Output of a DFT surrogate for materials that may not exist (not simulated directly)

Ti3Sn2Se8 in C2/m, V_Sn, growth conditions most conducive to defect formation; ML-r2SCAN+rVV10 with HSE06 band edges (remark: further charges may be stable); E_form (EF at midgap): 0.1 eV
Hf4AlO3 in P-3m1; ML-r²SCAN; modulus of rigidity: 102 GPa
Zn4Ga12Pb5S27 in Pm; ML-r²SCAN; predicted energy gap: 2.6 eV
Ag2CdSiSe4 in I-42m; ML-r2SCAN and r2SCAN+rVV10; high-frequency dielectric constant: 7.2